Approximate values from a learned model (not first-principles results):

With ML-r²SCAN+rVV10, we obtain for a-Sr–Ta–Pb–O (24.6 at.% Sr, 13.9 at.% Ta, 1.2 at.% Pb and 60.4 at.% O) (remark: a learned potential made the glass) a density of 6.0 g/cm³.
Calculations on a-Ga–Ti–O (26.4 at.% Ga, 11.3 at.% Ti and 62.3 at.% O) with ML-r²SCAN+rVV10 (remark: a learned potential made the glass) yield a density of 4.7 g/cm³.
With ML-r²SCAN+rVV10, we obtain for a-SbTeSe (atomic ratio Sb:Te:Se = 9:5:86) (remark: a learned potential made the glass) a density of 4.5 g/cm³.
With ML-r²SCAN+rVV10, we obtain for amorphous Zn80Ga16N4 oxide (remark: a learned potential made the glass) a density of 5.4 g/cm³.
Calculations on MoTiSc metallic glass (atomic ratio Mo:Ti:Sc = 56:23:21) with ML-r²SCAN (remark: a learned potential made the glass) yield a density of 7.0 g/cm³.
With ML-r²SCAN+rVV10, we obtain for a-GaAsSb (atomic ratio Ga:As:Sb = 28:32:40) (remark: a learned potential made the glass) a density of 5.6 g/cm³.
With ML-r²SCAN+rVV10, we obtain for a-Zr–Ta–Sr–O (23.7 at.% Zr, 6.3 at.% Ta, 3.3 at.% Sr and 66.6 at.% O) (remark: a learned potential made the glass) a density of 5.9 g/cm³.
With ML-r²SCAN+rVV10, we obtain for amorphous Sb44Ge10Se46 (remark: a learned potential made the glass) a density of 5.3 g/cm³.
With ML-r²SCAN+rVV10, we obtain for amorphous Au47Al29Si16P8 oxide (remark: a learned potential made the glass) a density of 5.7 g/cm³.
With ML-r²SCAN+rVV10, we obtain for amorphous Ga80Zr20 oxide (remark: a learned potential made the glass) a density of 5.3 g/cm³.
With ML-r²SCAN+rVV10, we obtain for a-Al–Ti–Zr–O (23 at.% Al, 13 at.% Ti, 1.1 at.% Zr and 62.8 at.% O) (remark: a learned potential made the glass) a density of 3.6 g/cm³.
With ML-r²SCAN+rVV10, we obtain for a-Hf–Zr–Lu–Ti–O (16 at.% Hf, 8 at.% Zr, 8.3 at.% Lu, 2.4 at.% Ti and 65.3 at.% O) (remark: a learned potential made the glass) a density of 8.2 g/cm³.
With ML-r²SCAN+rVV10, we obtain for amorphous Ge50Te34Se16 (remark: a learned potential made the glass) a density of 5.3 g/cm³.
With ML-r²SCAN+rVV10, we obtain for a-Mg–Ti–La–O (30 at.% Mg, 9.3 at.% Ti, 4.9 at.% La and 55.8 at.% O) (remark: a learned potential made the glass) a density of 3.8 g/cm³.
With ML-r²SCAN+rVV10, we obtain for a-GeTeS (atomic ratio Ge:Te:S = 20:18:62) (remark: a learned potential made the glass) a density of 3.2 g/cm³.
With ML-r²SCAN+rVV10, we obtain for a-NaSbTeS (atomic ratio Na:Sb:Te:S = 34:17:25:24) (remark: a learned potential made the glass) a density of 4.5 g/cm³.